{"formula": "orthorhombic B2AsP", "sg": "No. 65", "xc": "ML-r²SCAN", "remark": "without LO-TO splitting", "highest zone-center phonon [cm-1]": 849}
{"formula": "RuIBrO", "sg": "Cm", "xc": "ML-r2SCAN+rVV10", "remark": "without LO-TO splitting", "highest zone-center phonon [cm-1]": 619}
{"formula": "cubic Mn3Te4", "sg": "No. 227", "xc": "ML-r²SCAN", "remark": "without LO-TO splitting", "highest zone-center phonon [cm-1]": 207}
{"formula": "monoclinic MgGa2As2O7", "sg": "No. 5", "xc": "ML-r²SCAN", "remark": "without LO-TO splitting", "highest zone-center phonon [cm-1]": 887}